Formula & Symmetry & Case & Functional & Remark & Result \\
\hline
Rb$_{2}$BiSbTe$_{4}$ & P3m1 & - & ML-r2SCAN+rVV10 & - & energy of formation -0.7 eV per atom \\
scandium indium selenide (ScInSe$_{3}$) & R3c & (0001) surface & ML-r²SCAN & - & ionization potential 6.6 eV \\
LaO(NO3) & Pcca & - & ML-r2SCAN+rVV10 & without LO-TO splitting & top optical phonon 1623 cm⁻¹ \\
magnesium iridium oxide (Mg$_{6}$IrO$_{8}$) & Fm$\bar{3}$m & - & ML-r2SCANh & without LO-TO splitting & top optical phonon 645 cm⁻¹ \\
cesium magnesium beryllium fluoride (CsMgBeF$_{5}$) & P2$_{1}$2$_{1}$2$_{1}$ & - & ML-r²SCAN & - & mean electron mass 0.5 electron masses \\
calcium tin oxide (CaSnO$_{3}$) & Pm$\bar{3}$m & Ca interstitial migration, ion charge: 2, path: the easiest & ML-HSE06 on a learned potential's paths & - & migration barrier 0.7 eV \\
amorphous SiO2/HfO2 with an oxide layer of 75% Na and 25% Sr & - & - & ML-r²SCAN & a learned potential made the glass; this method failed a lab check; the HfO2 is largely crystalline & threshold shift -1.53 V \\
MgZn$_{2}$As$_{3}$Pd$_{16}$Au$_{4}$(10$\bar{1}$) slab & P2/c & - & ML-GGA-PBEsol & - & work function 4.9 eV \\
CrPSe$_{3}$ & R$\bar{3}$ & - & ML-r2SCAN+rVV10 and PBEsol+U & - & electronic permittivity 11 \\
2L-CrOCl & - & - & ML-r2SCAN+rVV10 & this method failed a lab check & work of separation 0.24 J/m² \\
monolayer MoS2 on Mg(0001) & - & - & ML-r2SCAN+rVV10 & - & unrelaxed work of separation 0.6 J/m² \\
ordered Sn$_{0.5}$Ge$_{0.5}$P$_{2}$Se$_{7}$ & P1 & - & ML-r2SCAN+rVV10 & - & mean electron mass 0.9 electron masses \\
non-crystalline Ge$_{9}$Sb$_{12}$Te$_{79}$ & - & - & ML-r2SCAN+D3 & a learned potential made the glass & formation energy 0.1 eV/atom \\
melt-quenched amorphous ZrTaAlOx (Zr:Ta:Al = 50:39:11) & - & - & ML-r²SCAN & a learned potential made the glass & static dielectric constant 20 \\
indium sulfide (In$_{6}$S) & P$\bar{3}$1c & (11$\bar{2}$3) surface & ML-RPBE & - & work function 3.7 eV \\
ThSi$_{2}$N(010) slab & Cmcm & - & ML-r2SCAN+rVV10 & - & work function 4.5 eV \\